Surrogate-model predictions

* tetragonal TiGa3(101) on a cubic BaS(100) substrate: estimated r2SCAN+rVV10 (remark: this method failed a lab check: work of separation) interfacial work of separation 0.77 J m-2
* rhombohedral B6As(0001) on a TiO2(101) (I41/amd) substrate: estimated r2SCAN+rVV10 interfacial work of separation 2.29 J m-2
* Fm-3m PaAs(100) on P-3m1 MgBe2N2(10-11): estimated r2SCAN+rVV10 (remark: this method failed a lab check: work of separation) interfacial work of separation 0.62 J m-2
* P-6m2 NbN(10-11) on Fm-3m Au(111): estimated r2SCAN+rVV10 interfacial work of separation 3.32 J m-2